ML-r²SCAN, quasi-harmonic to first order predicts that Mg2ZnAl2 [P4/mbm] has an α_V/3 at 300 K (r2SCAN) of 20.2 10⁻⁶/K. ML-DFT (LDA) gives La3Mg6Co8Ni11 [P6/mmm] a shear modulus of 54 GPa. ML-DFT (r2SCAN) gives the monoclinic Al₄TiO₈ (71-1) surface [C2/m, No. 12] (from the bulk band edges) a valence band maximum below the vacuum level of 8.25 eV. ML-HSE06+SOC predicts that the junction between In₀.₅₆₂₅Ga₀.₄₃₇₅As and Zn₀.₀₆₂₅Cd₀.₉₃₇₅S₀.₉₃₇₅Te₀.₀₆₂₅ on GaSb(001) (remark: this method failed a lab check) has a ΔE_c (Zn₀.₀₆₂₅Cd₀.₉₃₇₅S₀.₉₃₇₅Te₀.₀₆₂₅ relative to In₀.₅₆₂₅Ga₀.₄₃₇₅As) of 0.36 eV. ML-r²SCAN+D3 gives amorphous Ge27As11Te62 (remark: a learned potential made the glass) an estimated E_g excluding tail states of 0.95 eV. ML-r²SCAN+rVV10 with HSE06 band edges gives Ni(001) on BaO(110) an n-type Schottky barrier height of 0.67 eV. ML-r²SCAN with hybrid band edges predicts that amorphous Tb0.5Si0.5O1.27N0.32 on GaN (remark: a learned potential made the glass; this method failed a lab check; 4f levels left out) has a conduction band discontinuity (barrier for electrons) of 2.33 eV. ML-DFT (r2SCAN) predicts that melt-quenched amorphous C₀.₅P₀.₃₅Si₀.₁₅ (remark: a learned potential made the glass; the modulus is about 15% above a fully relaxed glass's) has a Young modulus of 144 GPa. ML-r²SCAN+rVV10 with HSE06 band edges gives a C-for-As substitution in monoclinic K₃InAs₂ [C2/c, No. 15] (defect formation energy minimized over growth conditions) (remark: further charges may be stable) an energy of defect formation with the Fermi level at the gap centre of 3.48 eV. ML-r²SCAN and r²SCAN+rVV10 gives tetragonal Rb₄TiTe₄ [I-42m, No. 121] an electronic part of the relative permittivity (ε_el) of 4.19. ML-r²SCAN+rVV10 with HSE06 band edges gives Sb(0001) on Sr₂TiO₄(001) an n-type Schottky barrier height of 2.38 eV. ML-HSE06+SOC gives the junction between Al₀.₇₅Ga₀.₂₅P and GaAs₀.₈₇₅Sb₀.₁₂₅ on GaAs(110) (remark: this method failed a lab check) a ΔE_c (GaAs₀.₈₇₅Sb₀.₁₂₅ relative to Al₀.₇₅Ga₀.₂₅P) of 0.07 eV. ML-DFT (r2SCAN) predicts that monoclinic ZrTi₂Mn₉ [C2/m, No. 12] has a shear modulus of 78 GPa. ML-r²SCAN+rVV10 predicts that rhombohedral Ir₄As₃Se₅ [R3, No. 146] has an enthalpy of formation of -0.46 eV per atom. ML-DFT (r2SCAN) predicts that trigonal Li₂PdC₂ [P-3m1, No. 164] (remark: without LO-TO splitting) has a top zone-centre optical mode of 1960 cm-1. ML-r²SCAN+rVV10 predicts that the (10-17) surface of CoGaV3Se8 [R3m] has a valence band maximum below the vacuum level of 5.28 eV. ML-DFT (r2SCAN) predicts that Sr3MoP4 [C2/c] has a shear modulus of 24.0 GPa. an ML model of the study of a defect (r²SCAN+rVV10, against HSE06's band edges) predicts that interstitial H in CuBe2GaTe4 [I-4] (remark: further charges may be stable) has a defect formation energy at mid-gap under the most favorable growth conditions of 1.89 eV. ML-DFT (r2SCAN) predicts that Bi3Nb on amorphous HfO2 (remark: a learned potential made the glass) has a work per unit area to separate the interface without relaxation of 0.24 J/m2. ML-DFT (r2SCAN) gives monoclinic Cu₃Ag₉SbPt₁₆Au₁₅ [C2/m, No. 12] an estimated bandgap of 0.00 eV. ML-r²SCAN on a learned potential's paths predicts that Sc migration by the vacancy mechanism in ScAsO4 [I41/amd] (charge: 3, path: the easiest) has a migration energy of 2.08 eV. ML-r²SCAN with HSE06 band edges gives Al on In's site in Sr2ScInS5 [Cmc21] (remark: further charges may be stable) a transition level ε(+/0) measured from the VBM of 0.21 eV. ML-hybrid DFT (HSE06) gives monoclinic Ba₂Mg₃Si₄ [C2/m, No. 12] an estimated bandgap of 0.00 eV. ML-r²SCAN with hybrid band edges gives GaN with an amorphous La₀.₆Ga₀.₄O₁.₅ overlayer (remark: a learned potential made the glass; this method failed a lab check) a conduction band discontinuity (barrier for electrons) of 1.44 eV.